ML estimates for materials that may not exist (not first-principles results).

We ran ML-RPBE on the (001) surface plane of monoclinic nickel orthovanadate (Ni3V2O8) (space group #14) and found that its adsorption energy of C by RPBE is 4.39 eV.